Estimates, from a fitted model

# ML-estimated volume per atom [Å³ per atom]; ML-estimated bulk modulus [GPa]
RbKO: 23 29.7
Mo6Sn5 [P6_3/mmc]: 18.5 145
LiPdGaF1.8Cl4.2 [P-31c]: 19.4 26.9
K3Na3Ti2F12: 14.9 41.0
Ba13Sr1.98Sm0.02: 62 9.5
CeAl2W2C: 16.3 161
Sr2P2TeO9: 13.9 67
C4FeKO4: 17.1 29.7
TbCu2BiS2O2: 16.0 90
Ba3K2As4O12: 17.5 42.5
CrH14C6S2F4: 10.1 12.4
SnH8SBr3OF5 [P-1]: 14.7 12.1
SrNiGe0.97Si0.03: 23 59
SnC6: 9.3 181
Ba2Sm3Mn2Cu2O12: 12.7 121
Dy4AlNi2Ge4: 19.1 100